Surrogate-model predictions

Formula  Space group  System  Method  Result
TiO2  P42/mnm  Si on interstitial sites with charge 0, rutile  ML-r2SCAN  rate-limiting migration barrier 1.08 eV
Si2N2O  -  Ge(i), q = -2, orthorhombic  ML-predicted r2SCAN  kinetic barrier to long-range diffusion 1.04 eV
ZnTe  -  Ga(Te) diffusing via V(Te) in the +1 charge state, zinc-blende  estimated r2SCAN  diffusion barrier 1.54 eV
zinc-blende AlAs  -  vacancy-assisted Si on Al sites (with V_Al) [-2]  ML-r2SCAN  activation energy for migration 2.39 eV
HfO2  Pca21  vacancy-mediated C_Hf (V_Hf partner), q = -4, polar orthorhombic  estimated r2SCAN  migration barrier 3.1 eV
tetragonal ZrO2  -  vacancy-assisted Ge on Zr sites (with V_Zr) carrying total charge -4  ML-HSE06  migration enthalpy 2.88 eV
GaP  F-43m  F on the P site paired with a P vacancy, q = +1, zinc-blende  ML-estimated HSE06  migration energy 2.71 eV
CaF2  -  Te_F–V_F pair [-2], fluorite-type  estimated HSE06  energy barrier for diffusion (excluding formation) 3.3 eV
germanium  -  Ba on Ge moving with a neighbouring V_Ge, q = -4  ML-predicted HSE06  migration barrier 2.44 eV
Si  -  vacancy-assisted F on Si sites (with V_Si) in the +1 charge state, diamond-cubic  ML-estimated r2SCAN  migration barrier 2.27 eV
SiO2  P3221  migration of interstitial Ga, α-quartz, charge +3  ML-predicted r2SCAN  long-range migration barrier 0.27 eV
GaAs  F-43m  Ba hopping via vacancies, zinc-blende, on Ga's site, paired with a vacancy of Ga, charge -4  ML-predicted r2SCAN  migration energy 2.49 eV